According to ML-r²SCAN, tetragonal intermetallic Pt$_2$In (space group I4/mmm) has a lowest plasma frequency of 6.0 eV.
At the ML-r²SCAN level, CeNiSi2 (space group Cmcm) shows a predicted band gap with spin-orbit coupling of 0.0 eV.